- NbMoO5 in Cm: ML-r2SCAN+U shear modulus of elasticity 57 GPa
- C20H32CoN6O12 in P-1: ML-r2SCAN+rVV10 electron effective mass 12 m0
- Ta3Mo3C in P-31m: ML-DFT (r2SCAN) shear modulus of elasticity 121 GPa
- Sc4SnGeC2 in P-6m2: ML-DFT (r2SCAN) unscreened plasma frequency 4.7 eV
- YInO3 in Ibca, In and Y on each other's sites, charge: 0: ML-DFT (r2SCAN) close anti-site pair energy 0.2 eV
- BeSnSi3O9 in P-6c2: ML-DFT (r2SCAN) static dielectric constant ε_0 5.9
- CaAl6TiO12 in P-1, (010) slab: ML-DFT (r2SCAN) ionization potential 6.4 eV
- WIr/AlGaN2(0001) contact: ML-r2SCAN with HSE06 band edges (remark: this method failed a lab check) n-type barrier height 2.1 eV
- Dy2Se3 in Pnma, Pr-for-Dy substitution (Pr_Dy): an ML model of the study of a defect (r2SCAN+rVV10, against HSE06's band edges, with one trapped carrier's self-interaction removed) (remark: further charges may be stable) mid-gap defect formation energy in the most favourable chemical-potential limit 0.1 eV
- Ta3AlP6O24 in R3: ML-DFT (r2SCAN) shear modulus of elasticity 50 GPa
- amorphous Ge33Sb31Se16S20: ML-DFT (r2SCAN) (remark: a learned potential made the glass) static relative permittivity ε_r 25
- Pd7P2Te in I4/mmm, (112) slab: ML-RPBE RPBE ΔE_ads(*H) -0.2 eV
- amorphous Si83B17 oxynitride with 45% N: ML-DFT (r2SCAN) (remark: a learned potential made the glass) static relative permittivity ε_r 5.5
- AlV10Mo12Pt in I4/mmm: ML-DFT (r2SCAN) formation enthalpy -0.2 eV per atom
- NiZnBi in P4/nmm, (001) surface: ML-RPBE OH adsorption energy using the revised PBE functional of Hammer, Hansen and Nørskov 0.7 eV
- BaMoO3(100) deposited on AlGaN2(100) [wurtzite (11-20)]: ML-r2SCAN+rVV10 (remark: this method failed a lab check) work of separation 2.9 J/m2